Estimates, from a fitted model

# ML-estimated band-gap energy [eV]; ML-estimated thermal conductivity [W/(cm K)]; ML-estimated bulk modulus K [GPa]
Sc0.02La0.98F3 (Fm-3m, no. 225) = 8.54, 0.0312, 90
PbSbO2I0.8Br0.2 = 2.46, 0.0063, 37
Sr3SiI2 = 1.24, 0.0083, 25
Dy2GaBiSe6 = 1.23, 0.0063, 52
Na2Br4Pd = 1.77, 0.0103, 15
Co0.54Sn0.46S2 = 1.07, 0.051, 65
KLiMgSe2 = 3.51, 0.0177, 29
NiAs0.6P1.4 (Pnnm, no. 58) = 0.55, 0.082, 130
Ca0.13Sn0.87Se = 0.79, 0.0070, 43
LiZr2Cu3Bi7O18 = 1.90, 0.0142, 74
Te0.55Se0.45 = 0.93, 0.0155, 18
RbTa3(SeO6)2 = 3.93, 0.0203, 63
Rb3GdBi6Te6Se6 = 0.46, 0.00478, 29
K3Tb2DyTe6 = 2.13, 0.0141, 30
Ba3B1.7Sb0.3S6 = 2.94, 0.0085, 34
CuAl0.42Ga0.58Te2 = 1.54, 0.0417, 52